Estimated by a model fitted to DFT

We ran ML-HSE06 on the Sn_Ga-Ta_Ga pair in wurtzite GaN [P63mc] and found that its Fermi-level-dependent binding energy at the valence band's top is -0.87 eV. We ran surrogate HSE06 on Cd on Si's site next to Te on Si's site in Si-I and found that its binding energy (positive if they attract) (between neutral defects) is 2.77 eV.